Compound; Symmetry; System; Functional; Remark; Result
triclinic Ba3Si3NiBi3Ir5Pt6; P1, no. 1; -; ML-r2SCAN+rVV10; -; predicted Eg 0.00 eV
triclinic Ba10AgSb7P12; P1, no. 1; temperature: 300; ML-r2SCAN+rVV10; -; mean κ_lat at room temperature with no phonon–isotope scattering (r2SCAN phonon BTE) 0.67 W/mK
(10-14) trigonal Y2InZn3 surface; P-3m1, no. 164; -; ML-r2SCAN; -; E_vac − EF 3.69 eV
orthorhombic Er3GaTe2; Immm, no. 71; -; ML-r2SCAN+rVV10; -; ΔEf -1.28 eV/atom
tetragonal tungsten(VI) oxytetrachloride; I4, no. 79; -; ML-r2SCAN; without LO-TO splitting; highest optical phonon frequency at Γ 806 cm⁻¹
Li2CrTc3O8; R3m; (0001) surface, from the bulk band edges; ML-HSE06; -; ionisation energy 4.04 eV
monoclinic AgCdAlTe3; Cm, no. 8; point defect H_i; an ML model of the study of a defect (r2SCAN+rVV10, against HSE06's band edges); further charges may be stable; ΔHf of the defect at EF = E_VBM + Eg/2 in its most favorable growth limit 1.49 eV
cadmium selenide/InAlP (In content 81.25%) on a (001) InP substrate; -; -; ML-HSE06 + SOC; this method failed a lab check; conduction band step from CdSe to In0.8125Al0.1875P 0.61 eV
Ti7Cr14FePd2O40; Fdd2; -; ML-r2SCAN; -; ΔEf -2.53 eV/atom
monoclinic SrTeSe2; Pm, no. 6; point defect C_Se, under the most favorable growth conditions for the defect; ML-r2SCAN+rVV10 with HSE06 band edges; further charges may be stable; formation energy with the Fermi level at midgap 4.62 eV
hexagonal Mo3InB5; P-6m2, no. 187; -; ML-PBEsol; -; shear modulus of elasticity 105 GPa
Pm-3m PdCu3(111) on P21/c La2SiO5(010); -; -; ML-r2SCAN+rVV10 with HSE06 band edges; this method failed a lab check; ΦBn 2.93 eV
orthorhombic MgPd2Cu; Ima2, no. 46; -; ML-r2SCAN; -; shear modulus of elasticity 47.5 GPa
(010) triclinic Ac2Sn2Mo2C3N12 surface; P-1, no. 2; -; ML-r2SCAN; -; ionisation energy 4.96 eV
Ti3GaC2 MAX phase; -; -; ML-PBEsol; -; bulk modulus 174 GPa
cadmium cyanamide (11-20)/rhombohedral alumina(0001) heterointerface; -; -; ML-r2SCAN+rVV10 with HSE06 band edges; -; valence band step from Al2O3 to CdCN2 1.54 eV